Approximate values from a learned model for real and hypothetical materials (not calculations).

With ML-r2SCAN, we obtain for trigonal K₆Na₉P₅O₂₀ [P312, #149] an effective mass of electrons of 0.54 mₑ.
Calculations on Mg3GeSb4(BF4)4F18 [P1] with ML-r2SCAN+rVV10 yield an effective mass of electrons of 3.1 mₑ.
With ML-r2SCAN, we obtain for Li3RhH4 [Cmcm] an effective mass of electrons of 0.263 mₑ.
Calculations on CsLi2ScO3 [Ama2] with ML-r2SCAN yield an effective mass of electrons of 0.86 mₑ.
Calculations on tetragonal K₂CuMnBr₆ [I4/m, #87] with ML-r2SCAN+U+rVV10 yield an effective mass of electrons of 0.79 mₑ.
Calculations on monoclinic BaZrAlBO₆ [P2₁/m, #11] with ML-r2SCAN yield an effective mass of electrons of 2.32 mₑ.
With ML-r2SCAN+U, we obtain for monoclinic Mg₆Ti₂O₉ [C2/m, #12] an effective mass of electrons of 3.1 mₑ.
With ML-r2SCAN+rVV10, we obtain for monoclinic RbOH·3H₂O [P2₁/c, #14] an effective mass of electrons of 0.50 mₑ.
Calculations on Li3OCl [Pm-3m] with ML-r2SCAN+rVV10 yield an effective mass of electrons of 0.54 mₑ.
With ML-r2SCAN+rVV10, we obtain for triclinic Sn₃Ge₃Te₃WO₁₈ [P1̄, #2] an effective mass of electrons of 2.46 mₑ.
Calculations on triclinic Fr₂CsCuAu₄S₄ [P1̄, #2] with ML-r2SCAN+rVV10 yield an effective mass of electrons of 0.58 mₑ.
Calculations on hexagonal NaBaP [P6̄2m, #189] with ML-r2SCAN+rVV10 yield an effective mass of electrons of 0.38 mₑ.